crystal & space group & system & method & remark & ionization energy [eV] \\
\hline
(101) Mg4Nb3ZnHg15O20 surface & P-1 & from the bulk band edges & ML-HSE06 & - & 5.97 \\
(001) CaCrCl5 surface & C2/c & from the bulk band edges & ML-r²SCAN+U & - & 7.74 \\
(010) CuAlTeS surface & Cc & from the bulk band edges & ML-r²SCAN+rVV10 & - & 5.30 \\
(10-12) SnV2Br6 surface & P321 & from the bulk band edges & ML-HSE06 & - & 6.09 \\
(001) rubidium pentafluoroaluminate surface & P4/mmm & from the bulk band edges & ML-HSE06 & - & 6.86 \\
(102) Ca4Te8Pb7 surface & Pnma & from the bulk band edges & ML-r²SCAN & - & 4.30 \\
(110) Mn2AsPO7 surface & Cm & from the bulk band edges & ML-HSE06 & - & 7.18 \\
Ti3O3N2 & Cmcm & (130) surface, from the bulk band edges & ML-r²SCAN & - & 6.07 \\
(10-10) K3LiTa2O6F2 surface & P-3m1 & from the bulk band edges & ML-HSE06 & - & 5.96 \\
Ga12SiGe14 & Fddd & (011) surface, from the bulk band edges & ML-r²SCAN & - & 4.73 \\
(10-1) Cd4FeNbO8 surface & P2_1/c & from the bulk band edges & ML-HSE06 & - & 6.52 \\
(010) Mg2Al2O5 surface & Cm & from the bulk band edges & ML-HSE06 & - & 7.01 \\
(11-1) Pr7InNb8O32 surface & C2 & from the bulk band edges & ML-r²SCAN+U & 4f levels left out & 6.42 \\
GaGe3N5 & Pna21 & (110) surface, from the bulk band edges & ML-HSE06 & - & 6.92 \\
(010) Bi24Ga7AsO48 surface & Cm & from the bulk band edges & ML-r²SCAN & - & 5.23 \\
(001) C2H4LiO5As surface & P2_1/c & from the bulk band edges & ML-r²SCAN+rVV10 & - & 7.53 \\